Values estimated by a neural network for known or invented materials (not first-principles results).

Formula & Space group & Theory & G-modulus [GPa] \\
\hline
Ba4LaTi5O15 & C2/m & ML-r2SCAN+U & 107 \\
Mg2Be(CN2)3 & Pc & ML-r2SCAN+rVV10 & 35 \\
Li2BaSnSe4 & I-42m & ML-r2SCAN+rVV10 & 18 \\
NaLaTa2In2Ga6O19 & P1 & ML-DFT (r2SCAN) & 71 \\
Y7Cu16LaO32 & P1 & ML-r2SCAN+U & 73 \\
Ta3Ru8Au5 & I4/mmm & ML-DFT (r2SCAN) & 91 \\
Cr2NiSi & F-43m & ML-DFT (r2SCAN) & 96 \\
Rb8Ir3O12(AsO4) & P-1 & ML-DFT (r2SCAN) & 10 \\
Rb2MgTe2 & Ibam & ML-DFT (r2SCAN) & 6 \\
La2MgPd & P4/mmm & ML-DFT (r2SCAN) & 18 \\
V6NiW & Cmmm & ML-DFT (r2SCAN) & 68 \\
Rh2ZrFe & P1 & ML-r2SCAN+rVV10 & 53 \\
ScBe4C2N & R-3m & ML-DFT (r2SCAN) & 195 \\
In4Se3S2 & C2/m & ML-r2SCAN+rVV10 & 25 \\
NbNiP2 & P63/mmc & ML-DFT (r2SCAN) & 101 \\
Ta9Fe2Co2Sn3W12 & R3 & ML-DFT (r2SCAN) & 107 \\
GaCrRhO6 & P42nm & ML-DFT (r2SCAN) & 99 \\
Pt6ZnSb & P4/mmm & ML-DFT (r2SCAN) & 64 \\
CuAlP2S6 & P21/c & ML-DFT (r2SCAN) & 19 \\
ZrNb3Mo2W6 & R3m & ML-DFT (r2SCAN) & 97 \\
NaNbN2 & I-42d & ML-DFT (r2SCAN) & 32 \\
K2NiO2 & I4/mmm & ML-r2SCAN+rVV10 & 16 \\
Sr2NiPdGa4 & Amm2 & ML-DFT (r2SCAN) & 30 \\
Hf5Ti10Se2S3 & P3m1 & ML-r2SCAN+rVV10 & 76 \\